Values estimated by a neural network for materials that may not exist (not simulated directly).

Q: What does ML-r2SCAN+rVV10 give for La2RhBi4 intermetallic (P-4m2, No. 115)?
A: The worst-axis ρ_0λ is 72 ×10⁻¹⁶ Ω m².

Q: What does ML-r2SCAN+rVV10 give for BClH3Li (Cmc21, No. 36)?
A: The energy difference between the first and second conduction bands is 0.3 eV.

Task: estimate the ML-r²SCAN result for C4Fe3TaV8Zn4 (P21, No. 4).
Answer: longitudinal sound velocity 6.5 km/s

Q: What does ML-r²SCAN give for the calcium rhodium iridium silicide CaRhIrSi2 (I-4m2, No. 119)?
A: The absorptive part of the interband relative permittivity at 0.5 eV is 17.